Machine-learning estimates, not calculations

According to ML-estimated r2SCAN+rVV10, an orthorhombic CrB(111)/cubic HfC(100) junction has a work of separation of 3.3 J/m².
According to ML-estimated r2SCAN+rVV10, the Mg(0001)/CeO2(111) (fluorite structure) interface (remark: this method failed a lab check: a work of adhesion's change between two substrates) has a work of separation of 1.7 J/m².
At the ML-estimated r2SCAN+rVV10 level, Pm-3m YbIn(110) on Pm-3m SrMg(100) shows a work of separation of 1.5 J/m².
According to ML-estimated r2SCAN+rVV10, a monoclinic Pt3Si(110)/delafossite PtCoO2(0001) junction has a work of separation of 5.1 J/m².
According to ML-estimated r2SCAN+rVV10, a tetragonal YSi2(103)/tetragonal TiAl3(101) junction has a work of separation of 2.7 J/m².
According to ML-estimated r2SCAN+rVV10, Zn(0001) on Ca-ended CaZrO3(010) (orthorhombic perovskite structure) (remark: this method failed a lab check: a work of adhesion's change between two substrates) has a work of separation of 0.9 J/m².
At the ML-estimated r2SCAN+rVV10 level, Pnma IrGe(001) on R-3m MgCN2(11-20) (remark: this method failed a lab check: work of separation) shows a work of separation of 0.7 J/m².
At the ML-estimated r2SCAN+rVV10 level, a trigonal Sc2C(0001)/orthorhombic AuSn4(001) junction shows a work of separation of 2.4 J/m².
At the ML-estimated r2SCAN+rVV10 level, an orthorhombic LaYO3(001)/sulvanite-type Cu3TaTe4(110) junction shows a work of separation of 0.8 J/m².
At the ML-estimated r2SCAN+rVV10 level, an α-Ta(100)/α-V3S(110) junction shows a work of separation of 4 J/m².
According to ML-estimated r2SCAN+rVV10, a hexagonal Cd(0001)/tetragonal AgGaS2(103) junction (remark: this method failed a lab check: work of separation) has a work of separation of 0.6 J/m².
According to ML-estimated r2SCAN+rVV10, P4/nmm CaHBr(001) on Fm-3m HfO2(110) has a work of separation of 0.3 J/m².
At the ML-estimated r2SCAN+rVV10 level, a tetragonal Nb5Te4(110)/rhombohedral LiPb(01-12) junction shows a work of separation of 0.6 J/m².
According to ML-estimated r2SCAN+rVV10, a cubic AlAs(110)/orthorhombic BaAu2P4(001) junction has a work of separation of 1.2 J/m².
According to ML-estimated r2SCAN+rVV10, a marcasite-type CuSe2(010)/tetragonal TiAl3(112) junction has a work of separation of 1.6 J/m².
According to ML-estimated r2SCAN+rVV10, a CrB-type NiB(010)/orthorhombic ScGe(001) junction has a work of separation of 2.4 J/m².
At the ML-estimated r2SCAN+rVV10 level, a B2 TbMg(100)/trigonal CaCd2P2(0001) junction (remark: this method failed a lab check: work of separation) shows a work of separation of 2.1 J/m².
According to ML-estimated r2SCAN+rVV10, a cubic Fe4N(111)/hexagonal Ru(0001) junction has a work of separation of 5.5 J/m².
According to ML-estimated r2SCAN+rVV10, an AlB2-type YSi2(10-11)/rhombohedral LiRhO2(10-14) junction (remark: this method failed a lab check: work of separation) has a work of separation of 2.2 J/m².
At the ML-estimated r2SCAN+rVV10 level, an orthorhombic CaAg(001)/bcc V(111) junction shows a work of separation of 2.3 J/m².
According to ML-estimated r2SCAN+rVV10, a cubic Yb(100)/tetragonal Cu2CdSnS4(001) junction (remark: this method failed a lab check: work of separation) has a work of separation of 3.4 J/m².
At the ML-estimated r2SCAN+rVV10 level, P-4m2 CdZnTe2(100) [zincblende (110)] on I-42d AgAlTe2(103) shows a work of separation of 0.4 J/m².
At the ML-estimated r2SCAN+rVV10 level, Pna21 ZnSiN2(010) on P63mc InN(0001)B shows a work of separation of 1.9 J/m².
According to ML-estimated r2SCAN+rVV10, R-3m BaTiF6(11-20) on I4/mmm BaO2(110) has a work of separation of 0.4 J/m².